Estimated by a model fitted to DFT

Mo(111) grown on AgCuS(001) was studied in estimated r²SCAN+rVV10 (remark: this method failed a lab check: work of separation), where its work per unit area to separate the interface into two free surfaces equals 3.22 J/m².
R-3 ZnPtF6(01-12) on Pbcm PbO(100) was studied in estimated r²SCAN+rVV10, where its work per unit area to separate the interface into two free surfaces equals 0.49 J/m².
P21/m ZrTe3(001) on Pnma YScO3(001) was studied in estimated r²SCAN+rVV10 (remark: this method failed a lab check: work of separation), where its work per unit area to separate the interface into two free surfaces equals 0.55 J/m².
Within estimated r²SCAN+rVV10, P4/mmm CuAu(110) on Pnma CoB(001) is found to have a work per unit area to separate the interface into two free surfaces of 3.33 J/m².